Approximate values from a learned model (not first-principles results):

Calculations on SrNi3Sn4O10 in R32 with ML-r²SCAN shifted to the HSE06 gap yield an ideal solar conversion efficiency of a 0.5 micron thick PV cell without phonon-assisted absorption of 14 %. Calculations on Ba8AgBi5 in I-4 with ML-r²SCAN+rVV10 shifted to the HSE06 gap yield an ideal solar conversion efficiency of a 0.5 micron thick PV cell without phonon-assisted absorption of 28 %. With ML-r²SCAN+rVV10 shifted to the HSE06 gap, we obtain for Ba2ZnBiSb in Cmc21 an ideal solar conversion efficiency of a 0.5 micron thick PV cell without phonon-assisted absorption of 16 %. With ML-r²SCAN+U+rVV10 shifted to the HSE06 gap, we obtain for CoSb2O3I2 in P-1 an ideal solar conversion efficiency of a 0.5 micron thick PV cell without phonon-assisted absorption of 5 %. With ML-r²SCAN shifted to the HSE06 gap, we obtain for CdAg(SeO3)2 in C2/c an ideal solar conversion efficiency of a 0.5 micron thick PV cell without phonon-assisted absorption of 21 %. Calculations on Rb3AgRu2O8 in P-3m1 with ML-r²SCAN shifted to the HSE06 gap yield an ideal solar conversion efficiency of a 0.5 micron thick PV cell without phonon-assisted absorption of 8 %. Calculations on C2H3KN8S2 in P-1 with ML-r²SCAN+rVV10 shifted to the HSE06 gap yield an ideal solar conversion efficiency of a 0.5 micron thick PV cell without phonon-assisted absorption of 0 %. With ML-r²SCAN+U shifted to the HSE06 gap, we obtain for Sr2ReVO6 in C2/c an ideal solar conversion efficiency of a 0.5 micron thick PV cell without phonon-assisted absorption of 26 %. Calculations on Zn2VS(PS4)2 in I4cm with ML-r²SCAN+U shifted to the HSE06 gap yield an ideal solar conversion efficiency of a 0.5 micron thick PV cell without phonon-assisted absorption of 5 %. With ML-r²SCAN+rVV10 shifted to the HSE06 gap, we obtain for Sn3GeTe2Se6 in Pbcn an ideal solar conversion efficiency of a 0.5 micron thick PV cell without phonon-assisted absorption of 23 %. Calculations on Bi6ZnO8(SeO4)2 in C2 with ML-r²SCAN shifted to the HSE06 gap+SOC yield an ideal solar conversion efficiency of a 0.5 micron thick PV cell without phonon-assisted absorption of 0 %. Calculations on Ca8ZrTi7Fe16O48 in R3 with ML-r²SCAN+U shifted to the HSE06 gap yield an ideal solar conversion efficiency of a 0.5 micron thick PV cell without phonon-assisted absorption of 1 %. With ML-r²SCAN shifted to the HSE06 gap, we obtain for LuTa3O9 in P21/m an ideal solar conversion efficiency of a 0.5 micron thick PV cell without phonon-assisted absorption of 0 %. Calculations on Lu2PoS2 in Immm with ML-r²SCAN+rVV10 shifted to the HSE06 gap yield an ideal solar conversion efficiency of a 0.5 micron thick PV cell without phonon-assisted absorption of 8 %. Calculations on KPF6 in R-3 with ML-r²SCAN shifted to the HSE06 gap yield an ideal solar conversion efficiency of a 0.5 micron thick PV cell without phonon-assisted absorption of 0 %. Calculations on Cs3SnHgBr2Cl7 in P1 with ML-r²SCAN+rVV10 shifted to the HSE06 gap yield an ideal solar conversion efficiency of a 0.5 micron thick PV cell without phonon-assisted absorption of 2 %. Calculations on CsBrO2 in Cmcm with ML-r²SCAN shifted to the HSE06 gap yield an ideal solar conversion efficiency of a 0.5 micron thick PV cell without phonon-assisted absorption of 0 %. Calculations on BaZr2S5 in P21/c with ML-r²SCAN shifted to the HSE06 gap yield an ideal solar conversion efficiency of a 0.5 micron thick PV cell without phonon-assisted absorption of 17 %. Calculations on Na6ZnBr6Cl2 in P-1 with ML-r²SCAN+rVV10 shifted to the HSE06 gap yield an ideal solar conversion efficiency of a 0.5 micron thick PV cell without phonon-assisted absorption of 0 %. Calculations on Li15H21IO2 in P21 with ML-r²SCAN+rVV10 shifted to the HSE06 gap yield an ideal solar conversion efficiency of a 0.5 micron thick PV cell without phonon-assisted absorption of 1 %. With ML-r²SCAN+rVV10 shifted to the HSE06 gap, we obtain for C12H20Ca2CuF6O22 in P-1 an ideal solar conversion efficiency of a 0.5 micron thick PV cell without phonon-assisted absorption of 0 %. Calculations on Cs2PbIBrCl2 in I4mm with ML-r²SCAN shifted to the HSE06 gap+SOC yield an ideal solar conversion efficiency of a 0.5 micron thick PV cell without phonon-assisted absorption of 15 %. Calculations on Ba3SnTe4 in P4/mmm with ML-r²SCAN+rVV10 shifted to the HSE06 gap yield an ideal solar conversion efficiency of a 0.5 micron thick PV cell without phonon-assisted absorption of 32 %. Calculations on Ti(SbO4)I in C2/c with ML-r²SCAN shifted to the HSE06 gap yield an ideal solar conversion efficiency of a 0.5 micron thick PV cell without phonon-assisted absorption of 16 %. Calculations on RbTi2PaO8 in C2/m with ML-r²SCAN shifted to the HSE06 gap yield an ideal solar conversion efficiency of a 0.5 micron thick PV cell without phonon-assisted absorption of 0 %. Calculations on NiWO4 in Fd-3 with ML-r²SCAN shifted to the HSE06 gap yield an ideal solar conversion efficiency of a 0.5 micron thick PV cell without phonon-assisted absorption of 0 %. Calculations on GaH2I2 in Cccm with ML-r²SCAN+U+rVV10 shifted to the HSE06 gap yield an ideal solar conversion efficiency of a 0.5 micron thick PV cell without phonon-assisted absorption of 2 %. Calculations on CsLiTlCl3 in P21/m with ML-r²SCAN+rVV10 shifted to the HSE06 gap yield an ideal solar conversion efficiency of a 0.5 micron thick PV cell without phonon-assisted absorption of 0 %. Calculations on Ag2MgSiSe4 in Pc with ML-r²SCAN+rVV10 shifted to the HSE06 gap yield an ideal solar conversion efficiency of a 0.5 micron thick PV cell without phonon-assisted absorption of 11 %. Calculations on C15H14BrNO4 in P1 with ML-r²SCAN+rVV10 shifted to the HSE06 gap yield an ideal solar conversion efficiency of a 0.5 micron thick PV cell without phonon-assisted absorption of 0 %. Calculations on InRbICl3 in P1 with ML-r²SCAN+rVV10 shifted to the HSE06 gap yield an ideal solar conversion efficiency of a 0.5 micron thick PV cell without phonon-assisted absorption of 0 %. With ML-r²SCAN shifted to the HSE06 gap, we obtain for BaZr(AsS4)2 in C2/m an ideal solar conversion efficiency of a 0.5 micron thick PV cell without phonon-assisted absorption of 12 %.